Q: What does ML-r²SCAN give for Sr2Mg16In in R3m?
A: The imaginary part of the interband dielectric function at 5 eV is 1.1.

Task: estimate the ML-r²SCAN result for Cu2RhAu5 in Pbam.
Answer: imaginary part of the interband dielectric function at 1.5 eV 25

Task: estimate the ML-r²SCAN result for PtW<sub>3</sub> in Pm-3n.
Answer: imaginary part of the interband dielectric function at 1.25 eV 47

Task: estimate the ML-r²SCAN result for Y2Rh6Sb3 in P-62m.
Answer: small-sphere absorption in water over the 700–1350 nm range 4.5 μm²/μm³

Q: What does ML-r²SCAN give for Al2SeO6 in P321?
A: The κ<sub>L</sub>,min is 2.6 W m-1 K-1.

Task: estimate the ML-r²SCAN result for Ag<sub>2</sub>Ca<sub>5</sub>Ga<sub>6</sub>PtSi<sub>2</sub> in P-42m.
Answer: solar absorptance α<sub>s</sub> (opaque) 44 %

Task: estimate the ML-r²SCAN result for B<sub>3</sub>HfTi in Cmcm.
Answer: energy of the lowest-lying plasmon 22 eV

Task: estimate the ML-r²SCAN result for FeNb<sub>14</sub>Ti in P4/mmm.
Answer: calculated density 8.3 g/cm³

Task: estimate the ML-r2SCAN+rVV10 result for Y2Ge2Te3AuO9 in P63/mmc.
Answer: imaginary part of the interband dielectric function at 3 eV 1.6

Task: estimate the ML-r2SCAN+rVV10 result for P4<sub>2</sub>/mnm GeO<sub>2</sub> (110) on top of Pm-3m SrZrO<sub>3</sub> (110), fit 2.
Answer: interface dipole (ID) 2.2 eV

Q: What does ML-r²SCAN give for CaIr<sub>2</sub>Ti<sub>2</sub> in Pm-3m?
A: The average sound velocity is 2.3 km/s.

Task: estimate the ML-r²SCAN result for BIr<sub>2</sub>Si<sub>2</sub>Y<sub>2</sub> in I-4m2.
Answer: R(450 nm) 41 %